Properties predicted by machine learning for known or invented materials (not calculations)

Sr6Cr2InCo3O17 (Pc) / ML-HSE06 / electronic dielectric constant 6.33
Mn7ZnN2 (I4/m) / ML-r²SCAN / B_0 113 GPa
orthorhombic CsS3YZn (Cmcm) / ML-HSE06 / estimated bandgap energy 3.70 eV
CrIr on amorphous SiO2 / ML-r²SCAN (remark: a learned potential made the glass; this method failed a lab check) / eWF 4.48 eV
Ag(111) on Si-ended La2SiO5(010) (X1 oxyorthosilicate structure) / ML-r²SCAN+rVV10 with HSE06 band edges / Schottky barrier to the conduction band 2.43 eV
monoclinic C10H12MnN2O8S2 (P21/c) / ML-r²SCAN+rVV10 / m_h 16.1 m_e
trigonal Bi2O6Te (P-31m) / ML-r²SCAN+rVV10 / formation energy from the elements -1.21 eV atom⁻¹
amorphous Zn62Si38 oxide / ML-r²SCAN+rVV10 (remark: a learned potential made the glass) / Young's modulus E 79 GPa